Machine-learning estimates, not calculations

At the ML-predicted HSE06 level, the Mn_{Mg}–Al_{Mg} complex in magnesium monoxide shows a binding energy (Al_{Mg} (q = +1) + Mn_{Mg} (q = -1) ⇌ (Al_{Mg}–Mn_{Mg}) (q = 0), isolated defects minus complex) of 0.62 eV.
According to ML-predicted HSE06, Ge on Ce's site next to Ge on Ce's site in ceria (CeO2) [Fm-3m] (remark: shallow levels aren't counted) has a (1+/0) defect level above the top of the valence band of 0.77 eV.